Crystal  Symmetry  Functional  Electron effective mass m* [m_0]
Mg$_4$Ta$_2$O$_9$  P1, triclinic  ML-DFT-r2SCAN  2.56
NaLaTeO5  C2/c  ML-DFT-r2SCAN  0.60
C4H20FO4As  I41/a  ML-r2SCAN+rVV10  0.87
Sn$_3$H$_4$N$_4$  P$\bar{1}$, triclinic  ML-r2SCAN+rVV10  0.56
diphosphorus trisulfide (P$_2$S$_3$)  P2$_1$/c, monoclinic  ML-r2SCAN+rVV10  1.31
Ca$_9$B$_2$Si$_8$O$_{24}$(OH)$_8$  P$\bar{1}$, triclinic  ML-r2SCAN+U  0.53
brownmillerite Sr$_2$Mn$_2$O$_5$  Ima2, orthorhombic  ML-r2SCAN+U  1.22
Ga$_4$AgHg$_2$P$_5$Se$_8$  R$\bar{3}$, rhombohedral  ML-r2SCAN+rVV10  0.218
Tl$_3$GeTe$_3$  P$\bar{1}$, triclinic  ML-DFT-r2SCAN  0.42
CdAl2Te3Se  P1  ML-r2SCAN+rVV10  0.262
InGaTeO$_6$  P$\bar{3}$1c, trigonal  ML-DFT-r2SCAN  0.255
ScCsSeS  R$\bar{3}$m, rhombohedral  ML-DFT-r2SCAN  0.66